Approximate values from a learned model for real and hypothetical materials (not simulated directly):

Compound, Space group, System, Functional, Formation energy [eV]
V3La, I4/mmm, "neutral point defect v_La, La-rich", ML-DFT (r2SCAN), 1.89
CaMnO3, I4/mcm, "neutral O vacancy, O-rich", ML-r2SCAN+U, 2.43
Mg3Ga2O4, R-3m, "neutral O vacancy, O-rich", ML-DFT (r2SCAN), 5.59
TiGeSb, Pnma, "neutral point defect V_Ge, Ge-rich", ML-DFT (r2SCAN), 1.24